Estimated by a model fitted to DFT

K at an In site paired with Mg in place of one In atom in crystalline InGaZnO4, with Ga and Zn ordered in rows was studied in ML-estimated HSE06 (remark: shallow levels aren't counted), where its -2/-3 thermodynamic level (from VBM) equals 1.68 eV. The S_As substitutional defect in the first coordination shell of the Cl_As substitutional defect in zinc-blende GaAs was studied in estimated HSE06 (remark: shallow levels aren't counted), where its ε(+3/+1) above the valence band maximum equals 0.61 eV. Within surrogate HSE06, the O_i defect adjacent to one Sn atom in place of a host Al atom in wurtzite AlN (remark: shallow levels aren't counted) is found to have a transition level above valence band (+1/-1) of 2.4 eV. Within ML-estimated HSE06, an interstitial Co atom and As on the N sublattice side by side in bulk hexagonal BN (remark: shallow levels aren't counted) is found to have a position of the 0/-1 level above the VBM of 4.94 eV. P on the N sublattice immediately neighbouring a single Y atom replacing Ga in wurtzite GaN was studied in ML-HSE06 (remark: shallow levels aren't counted), where its (+1/0) level measured from the valence band maximum equals 0.42 eV. Within ML-estimated HSE06, interstitial Mn adjacent to one B atom in place of a host W atom in tungstenite (WS2) (P63/mmc) (remark: shallow levels aren't counted) is found to have a transition level above valence band (0/-1) of 0.74 eV. One N atom in an interstitial position next to one Cr atom in an interstitial position in 4H-SiC (P63mc) was studied in ML-HSE06 (remark: shallow levels aren't counted), where its position of the +2/+1 level above the VBM equals 0.52 eV. A beryllium interstitial next to an extra, interstitial carbon atom in m-HfO2 was studied in surrogate HSE06 (remark: shallow levels aren't counted), where its transition level for +2/0 relative to the VBM equals 2.74 eV. Within estimated HSE06, the F interstitial paired with one Cr atom in an interstitial position at nearest-neighbour distance in θ-Al2O3 (remark: shallow levels aren't counted) is found to have a location of ε(0/-1) above the valence band edge of 5.41 eV. Hf on Be's site next to a vacancy of O in wurtzite BeO (P63mc) was studied in ML-predicted HSE06 (remark: shallow levels aren't counted), where its ε(+2/+1) above the valence band maximum equals 5.23 eV. Within surrogate HSE06, Be in place of one La atom paired with substitutional C on the La sublattice in hexagonal La2O3 (P-3m1) (remark: shallow levels aren't counted) is found to have a (0/-2) level measured from the valence band maximum of 4.07 eV. Within ML-estimated HSE06, a complex of indium substituting for zirconium and nitrogen at an oxygen site in monoclinic ZrO2 (remark: shallow levels aren't counted) is found to have a thermodynamic +3/+2 level above the valence band of 1.76 eV. Within ML-HSE06, a complex of Hf replacing a Mo atom and Se replacing a S atom in bulk 2H-MoS2 (remark: shallow levels aren't counted) is found to have a 0/-1 level relative to the VBM of 0.19 eV. Within surrogate HSE06, a single Mg atom replacing Al immediately neighbouring Ta on the La sublattice in rhombohedral perovskite LaAlO3 (remark: shallow levels aren't counted) is found to have a E(+2/+1) − E_VBM of 0.11 eV. Within surrogate DFT-HSE06, interstitial vanadium complexed with interstitial H in Si-I (remark: shallow levels aren't counted) is found to have a transition level above valence band (+1/0) of 0.65 eV. Within ML-predicted HSE06, a complex of Li on the Si sublattice and a single Ti atom replacing Si at nearest-neighbour separation in beta-Si3N4 (P63/m) (remark: shallow levels aren't counted) is found to have an energy of the +1/0 transition above the valence band top of 0.27 eV. Within ML-HSE06, the Zn_Si-K_i pair in α-quartz SiO2 (remark: shallow levels aren't counted) is found to have a transition level above valence band (0/-1) of 1.84 eV. Indium at a zirconium site next to silicon replacing a hafnium atom in HfZrO4 (Pc) (an ordered alloy) was studied in ML-HSE06 (remark: shallow levels aren't counted), where its location of ε(0/-1) above the valence band edge equals 1.13 eV. The nearest-neighbour configuration of substitutional Nb on the Ga site and an extra Co atom between lattice sites in β-Ga2O3 was studied in ML-predicted HSE06 (remark: shallow levels aren't counted), where its position of the +4/+3 level above the VBM equals 1.85 eV. Li at an interstitial site paired with Ca at a site normally held by In at nearest-neighbour distance in bixbyite In2O3 (Ia-3) was studied in ML-predicted HSE06 (remark: shallow levels aren't counted), where its transition level above valence band (+1/0) equals 0.32 eV. Within estimated HSE06, a nearest-neighbor pair of Sn at a Zn site and a S_O substitution in wurtzite ZnO (remark: shallow levels aren't counted) is found to have a +1/0 thermodynamic level (from VBM) of 2.46 eV. Mg replacing a Hf atom next to Zr in place of one Si atom in hafnon, HfSiO4 was studied in ML-estimated HSE06 (remark: shallow levels aren't counted), where its 0/-1 thermodynamic level (from VBM) equals 1.08 eV. A vacancy of Ge next to interstitial Li in zinc-blende SiGe (an ordered alloy) was studied in ML-predicted HSE06 (remark: shallow levels aren't counted), where its transition level above valence band (0/-1) equals 0.35 eV. The 1NN complex of the C_i defect with an extra Fe atom between lattice sites in C (Fd-3m) was studied in ML-estimated HSE06 (remark: shallow levels aren't counted), where its transition level for +1/0 relative to the VBM equals 2.64 eV.